## Fdd2 Y3Ge5(011) on Fm-3m Cu(100), fit 4
ML-r2SCAN+rVV10 results
junction contact potential: -0.42 eV

## TiSn₁₅O₃₂ in Fmmm, no. 69
ML-r2SCAN and HSE06 results
reflectance R (hν < E_g): 0.112

## Ba2AgAl6Fe in C2/m
ML-r2SCAN meta-GGA results
density of electronic states at ε_F: 0.351 per eV per atom

## C₁₆H₆CrO₁₀ in Cmm2, no. 35
ML-r2SCAN+rVV10 results
elastic stiffness constant C13: 12 GPa

## Ti₂GaC(0001) deposited on Cu₂GeS₃(010)
ML-r2SCAN+rVV10 with HSE06 band edges results
remark: this method failed a lab check
Schottky barrier to the valence band: 0.96 eV

## ScHfLa₂ in P4/mmm, no. 123
ML-r2SCAN meta-GGA results
absorption cross section per particle volume (C_abs/V) for a small sphere immersed in water, 700 to 1350 nm: 4.17 μm²/μm³

## Na₂BaNb₂O₇ in Imm2, no. 44
ML-r2SCAN+SOC results
valence-band spin-splitting coefficient α: 0.0845 eV Å

## Sr₂Ag₄ZnGa₃ in P-4m2, no. 115
ML-r2SCAN meta-GGA results
reflectivity at 450 nm: 70.4 %

## ThOs₂P₂ in I4/mmm, no. 139
ML-r2SCAN+rVV10 results
(ρλ)_max (worst transport axis): 18.3 ×10⁻¹⁶ Ω m²

## Hf₂Co₃Ni₄ in C2/m, no. 12
ML-r2SCAN meta-GGA results
Im ε_inter at ħω = 1.25 eV: 37.9

## CaPt₃As₂F₂ in C2/m, no. 12
ML-r2SCAN meta-GGA results
density of states at the Fermi energy: 0.244 per eV per atom

## film of SrCO₃(001) on SrCu₂O₂(100)
ML-r2SCAN+rVV10 with HSE06 band edges results
band offset CBM(film) − CBM(substrate): 0.80 eV

## C₂₆H₂₉HgNO₃ in P1, no. 1
ML-r2SCAN+rVV10 results
splitting between the lowest and second-lowest conduction bands: 0.32 eV

## SmMoO₄ in I4₁/amd, no. 141
ML-HSE06 hybrid DFT results
linear birefringence: 0.116

## Sc₆BaSb₂Au₃ in R-3m, no. 166
ML-r2SCAN meta-GGA results
Poisson ratio: 0.309

## Cd₂ZnMnS₄ in I-42m, no. 121
ML-r2SCAN meta-GGA results
d(log moment)/d(log volume): 0.11